These calculated values have been blurred a little, so none is exact.

The (2−/4−) charge transition level above the VBM for a vacancy of Al next to interstitial H in α-Al2O3 (R-3c) (remark: the host may rearrange around v_Al–H_i(-4); v_Al–H_i(-4) may not be converged), according to approximate r2SCAN meta-GGA, is about 6.88 eV.
The approximate HSE06 (VASP, on a learned potential's structure, coarse mesh) value of the segregation energy per defect for a Σ = 9 (221) grain boundary in Cu with solute C in interstitial void 3 is about -0.35 eV.
Approximate HSE06 with spin–orbit coupling predicts the CBO (Zn0.5625Cd0.4375S0.5625Te0.4375 − Cd0.125Mg0.875S0.5Se0.5) for the junction between Cd0.125Mg0.875S0.5Se0.5 and Zn0.5625Cd0.4375S0.5625Te0.4375 grown on Zn0.3125Mg0.6875Se(001) to be -0.46 eV.
The approximate r²SCAN+rVV10 with HSE06 band edges prediction for the CBO (CaHI − ZnSb2O6) of CaHI(001) deposited on ZnSb2O6(100) is about 3.5 eV.
With approximate PBE0, the metastable (4+/3+) charge transition level above the VBM for a nearest-neighbor Mg_In–N_O pair in bixbyite diindium trioxide (remark: the host may rearrange around Mg_In–N_O(+4)) is about 1.27 eV.
We consider vacancy-mediated vanadium diffusion on the Ti sublattice in hcp titanium (P6_3/mmc, No. 194) (remark: The search reached its limit of time before it had tried every likely hop, so a lower path is likelier than usual), for which the approximate r2SCAN meta-GGA diffusion activation energy is about 2.90 eV.
For diffusion of the Zr_Ti-V_Ti complex in hcp titanium (P6_3/mmc, No. 194), the diffusion activation energy expected from approximate r2SCAN meta-GGA is about 2.88 eV.
With the approximate HSE06 hybrid DFT functional, the binding energy of the complex for neutral pair from neutral constituents (positive = bound) for a nearest-neighbor N_O–Si_Ga pair in InGaZnO4 (indium gallium zinc oxide) (P2/m, No. 10, chemically ordered alloy) works out to 1.76 eV.
